crystal & space group & functional & real part of the dielectric function at 633 nm \\
\hline
Sr-Tl-Zn compound Sr$_{2}$TlZn$_{7}$ & P-4m2 & ML-r2SCAN & -14.3 \\